Surrogate-model predictions

zinc monoxide, defect pair of a N atom occupying an O lattice site and a Mg atom occupying a Zn lattice site; surrogate HSE; Eb ((Mg_{Zn}–N_{O}) (q = 0) formed from Mg_{Zn} (q = 0) + N_{O} (q = 0), energy released on pairing) 0.01 eV
rhombohedral lanthanum aluminium oxide, defect pair of the O self-interstitial and a Ba atom occupying a La lattice site; ML-estimated HSE; Eb ((Ba_{La}–O_{i}) (q = -3) formed from Ba_{La} (q = -1) + O_{i} (q = -2), energy released on pairing) 0.05 eV
CaF2 (space group Fm-3m), C on F's site next to a vacancy of Ca; surrogate HSE (remark: shallow levels aren't counted); E(−/2−) - E_VBM 6.2 eV
HfSiO4 (space group I41/amd), Na on Si's site next to Si on Hf's site; ML-predicted HSE; Eb (n-type limit, EF = Ec, energy released on pairing) -1.69 eV